# Neural-network predictions for possibly hypothetical materials (not simulated directly)

Ca₆Y₃Mo₆N₁₉ [#164], temperature: 300; ML-r²SCAN; average LTC at 300 K excluding isotope scattering, from r2SCAN Boltzmann transport calculations 4 W m-1 K-1
LuGaO₃ [#148], temperature: 300; ML-r²SCAN; average LTC at 300 K excluding isotope scattering, from r2SCAN Boltzmann transport calculations 7 W m-1 K-1
ordered AgGa₀.₅Al₀.₅S₂ [#82], at 300 kelvin; ML-r2SCAN+rVV10; κL (isotopically pure) 0.9 W m-1 K-1
Lu₂CdTe₃Se₂ [#62], at 300 kelvin; ML-r²SCAN; κL (isotopically pure) 1.0 W m-1 K-1
RbP15 [P-1], temperature: 300; ML-r²SCAN; average LTC at 300 K excluding isotope scattering, from r2SCAN Boltzmann transport calculations 1.5 W m-1 K-1
HgInPS [#160], at 300 kelvin; ML-r2SCAN+rVV10; κL (isotopically pure) 2.4 W m-1 K-1
KGdSiS₄ [#4], at 300 kelvin; ML-r2SCAN+rVV10; κL (isotopically pure) 1.0 W m-1 K-1
MgSnAs₂ [#122]; ML-r2SCAN+rVV10; average LTC at 300 K excluding isotope scattering, from r2SCAN Boltzmann transport calculations 14 W m-1 K-1